amorphous Si34La34Al32 oxide by ML-hybrid DFT (HSE06) (remark: a learned potential made the glass) → predicted gap with tail states 5.59 eV